Machine-learned estimates follow: all values approximate what the named method would give, and none is a calculation or measurement. Some random noise has been added.

Density functional theory with estimated r2SCAN puts the film-substrate work of separation (including relaxation, with the impurity remaining on the surface where it is more stable) for Ca-ended orthorhombic perovskite-type CaSnO3(010) covered first with an amount of Si equivalent to 0.85 ML and then with Ag(111) (remark: not checked against measurements) at about 1.3 J/m².
Applied to an overlayer of Rh(111) on rock salt-type MgO(110) with 1/3 ML of F at the buried interface (remark: this method failed a lab check: a work of adhesion's change between two substrates), estimated r2SCAN+rVV10 gives the relaxed interfacial work of separation as 2.0 J/m².
What does estimated r2SCAN+rVV10 give for the work of separation (relaxed separated slabs minus the joined interface, per unit area, with the impurity on its preferred side) of Be(0001) in contact with YB2(10-11) (aluminium diboride structure) across an interface containing B at a dose of 6.3e14 cm^-2 (remark: this method has passed no lab check, and failed one on pairs that react)? 2.22 J/m2.
The estimated r2SCAN value of the work of separation (relaxed separated slabs minus the joined interface, per unit area, with the impurity on its preferred side) for Bi(0001)/HfSi2(111) (C49 structure) with 9.6 atoms/nm² of H between film and substrate (remark: not checked against measurements) is 0.2 J/m2.
The estimated r2SCAN functional places the interfacial work of separation for the Rh(111)/β-NaFeO2-type LiGaO2(010) interface after the addition of N at a coverage of 0.38 ML (remark: not checked against measurements) at 0.6 J/m².
Property: relaxed adhesion energy (work per area to split the interface, minimized over which surface keeps the impurity); system: HfSiO4(100) (zircon structure) covered first with a sheet density of 6.4e14 N atoms per cm² and then with Cu(111) (remark: not checked against measurements); estimated r2SCAN value: 0.05 J/m2.
Within the estimated r2SCAN+rVV10 approximation, the work of adhesion (energy per area to part the interface into relaxed surfaces, leaving the impurity where the energy is lower) for the Os(0001)/Fe2P-type Pd2Si(11-21) junction incorporating 5.6e14 atoms/cm² of N (remark: this method has passed no lab check, and failed one on pairs that react) takes the value 2.4 J/m2.
If estimated r2SCAN is used for Cu(111) bonded to rutile-type IrO2(101) with Zr at a dose of 6.1e14 cm^-2 in between (remark: not checked against measurements), the resulting relaxed separation work (lower of the values for leaving the impurity on the film or on the substrate) is 1.2 J/m².
Estimated r2SCAN puts the relaxed work of separation for the CuPd(110)/β-YF3-type YF3(001) interface with 12.6 atoms/nm² of O (remark: not checked against measurements) at about 0.59 J/m².
Entry for Cu(001) deposited over S at a coverage of 0.92 ML on SnO2(110) (rutile structure) (remark: not checked against measurements): estimated r2SCAN work of separation (relaxed separated slabs minus the joined interface, per unit area, with the impurity on its preferred side) = 0.26 J/m2.
Entry for the Rh(001)/bixbyite-type Sc2O3(110) junction incorporating 5.9 atoms/nm² of S (remark: this method failed a lab check: a work of adhesion's change between two substrates): estimated r2SCAN+rVV10 work of separation after relaxation = 0.6 J/m2.
The estimated r2SCAN value of the separation energy per unit area (after relaxation, impurity kept on the side that minimizes the energy) for NaCl(110) (rock salt structure) covered first with an amount of B equivalent to 0.62 ML and then with Au(001) (remark: not checked against measurements) is about 0.4 J/m2.
For the Mo(110)/tetragonal zirconia-type ZrO2(001) junction incorporating B impurities at 8.9e14 cm⁻² (remark: not checked against measurements), the relaxed separation work (lower of the values for leaving the impurity on the film or on the substrate) at the estimated r2SCAN level of theory is 1.6 J/m2.
We report the estimated r2SCAN relaxed work of adhesion for Ir(001) on ReO3(110) (rhenium trioxide structure) with Zr at a coverage of 0.19 ML where the two meet (remark: not checked against measurements) as 1.5 J/m2.
For the work of separation for the Co(0001)/In2O3(01-12) (corundum structure) boundary decorated with 4.7e14 N atoms per square centimetre (remark: not checked against measurements), the estimated r2SCAN value is 1.4 J/m².
In the case of the Nb(110)/Al2O3(11-20) (corundum structure) interface with 4.2e14 atoms/cm² of H (remark: this method failed a lab check: a work of adhesion's change between two substrates), the work of separation after relaxation from estimated r2SCAN+rVV10 is about 2.11 J/m2.
The estimated r2SCAN value of the work of separation (relaxed, with the impurity staying on whichever surface gives the lower energy) for Ag(111)/ε-TaN-type TaN(10-11) with C at a coverage of 0.55 ML between film and substrate (remark: not checked against measurements) is 0.93 J/m2.
We consider the Nb(110)/FeB-type HfSi(210) junction incorporating 3.8 C atoms per square nanometre (remark: not checked against measurements), for which the estimated r2SCAN interfacial work of separation is 3.5 J/m².
